A fitted model's guesses for real and hypothetical materials

Task: estimate the ML-HSE06 + spin-orbit coupling result for an AlAsP (P content 12.5%)/In0.375Ga0.625As0.8125Sb0.1875 heterostructure, pseudomorphic on Ge(110) (remark: this method failed a lab check).
Answer: VBO (AlAs0.875P0.125 relative to In0.375Ga0.625As0.8125Sb0.1875) -1.13 eV

Task: estimate the ML-r2SCAN result for rhombohedral SnZrCa2O6 (R3, #146).
Answer: optical permittivity ε_opt 3.92

Q: What does ML-r2SCAN give for Sr6ZnIn (I4/mmm)?
A: The ħω_p is 2.80 eV.

Q: What does ML-r2SCAN give for Pd and Sb on each other's sites in CaFe3SbIr3Pd (P-6m2) (charge: 0)?
A: The energy required to interchange two atoms on nearby lattice sites is 0.89 eV.

Task: estimate the ML-r²SCAN+rVV10 result for the (111) surface of monoclinic Ga4Zn7Sc3 (C2/m, #12).
Answer: workfunction 4.16 eV

Task: estimate the ML-HSE06 + spin-orbit coupling result for In0.9375Ga0.0625As/In0.1875Al0.5625Ga0.25Sb on GaSb(001) (remark: this method failed a lab check).
Answer: CBO (In0.1875Al0.5625Ga0.25Sb relative to In0.9375Ga0.0625As) 1.38 eV

Task: estimate the ML-r2SCAN result for SrAlC6F2 (I422).
Answer: bulk modulus 128 GPa

Q: What does ML-r²SCAN+rVV10 give for amorphous Si61B31W8 oxynitride with 24% N (remark: a learned potential made the glass)?
A: The ρ is 2.79 g/cc.

Q: What does ML-r²SCAN+rVV10 with HSE06 band edges give for trigonal TiS2(0001) grown on cubic GaAs(111)B?
A: The VBO (TiS2 relative to GaAs) is -0.28 eV.

Task: estimate the ML-r2SCAN result for monoclinic AlCu6Na5 (P2/m, #10).
Answer: shear modulus 16.9 GPa

Task: estimate the ML-r²SCAN+U result for orthorhombic W8ZrSc7Ca16O48 (I222, #23).
Answer: formation energy per atom -3.14 eV atom⁻¹

Q: What does ML-r2SCAN give for Fe–B–P glass (69 at.% Fe, 15 at.% B and 16 at.% P) (remark: a learned potential made the glass; the modulus is about 15% above a fully relaxed glass's)?
A: The Young modulus is 166 GPa.

Task: estimate the ML-r2SCAN result for the CdS(10-10)/Ti3AlC2 interface.
Answer: interface energy per unit area -1.74 J/m2

Q: What does ML-r2SCAN give for amorphous SiO2/HfO2 with a mixed-oxide dipole layer (75% Ho, 25% Ta) (remark: a learned potential made the glass; this method failed a lab check; the HfO2 is largely crystalline)?
A: The gate threshold voltage shift is -0.235 V.

Q: What does ML-HSE06 give for the (100) surface of triclinic CuMgRb2F6 (P1, #1) (from the bulk band edges)?
A: The ionization energy is 7.11 eV.

Q: What does ML-r²SCAN and r²SCAN+rVV10 give for triclinic Hf3Lu4S12 (P1, #1)?
A: The optical permittivity ε_opt is 6.83.